Surrogate-model predictions for real and hypothetical materials.

We ran ML-HSE on BaCo2(P2O7)2 (P1, triclinic) and found that its predicted Eg is 2.65 eV.
We ran ML-HSE on Sc2Mn2O7 (P21/c, monoclinic) and found that its predicted Eg is 2.80 eV.
When LiMgBN2 (I-4m2) is calculated with ML-HSE, the predicted Eg is 3.86 eV.
We ran ML-GW (G₀W₀@HSE06) on K4Th2Au2Se7 (Pm, monoclinic) and found that its predicted Eg is 2.24 eV.
When Sc4Ag2Sb3Te2 (Cc, monoclinic) is calculated with ML-HSE, the predicted Eg is 0.00 eV.
We ran ML-HSE on Sr4B3O9 (P1, triclinic) and found that its predicted Eg is 3.87 eV.
When Ho8Cr7O28(PO4) (P2/m, monoclinic) is calculated with ML-HSEsol (remark: 4f levels left out), the predicted Eg is 1.94 eV.
We ran ML-HSE on KLa2Cl7 (Cmmm) and found that its predicted Eg is 5.39 eV.